Estimated by a model fitted to DFT

At the ML-estimated HSE06 level, the Ca_Hf-Fe_Hf pair in monoclinic HfO2 shows an energy gain upon Ca_Hf(0) + Fe_Hf(-1) → Ca_Hf–Fe_Hf(-1) of 0.83 eV.